Formula; Symmetry; Method; Result
Ti₂Be₁₂NbFe₂Ir; C2/m; ML-DFT-r2SCAN; second-order elastic constant C12 61 GPa
Eu₃Ir₂; P4/mbm; ML-DFT-r2SCAN; L* (CIELAB colour) 75.8
K2Th2UTe6; C2/m; ML-r2SCAN+rVV10; E_coh 4.56 eV/atom
tetragonal Ca₄Sb₂O (001)/cubic antiperovskite K₃OI (100), lattice match 2; -; ML-r2SCAN+rVV10; interface dipole 2.40 eV
TaPt₂Cu; Pmmn; ML-DFT-r2SCAN; smallest principal value of unscreened ħω_p 3.21 eV
Ba₂Rh₃Cu; P6₃/mcm; ML-DFT-r2SCAN; absolute spin polarisation at the Fermi level 8.6 %
LaNiPo3PbO5; P2/m; ML-r2SCAN+rVV10; total density of states (TDOS) at E_F 0.160 per eV per atom
Nb₂Pd₃Ni₃; Pmmm; ML-DFT-r2SCAN; ε″ (interband, 1 eV) 34.7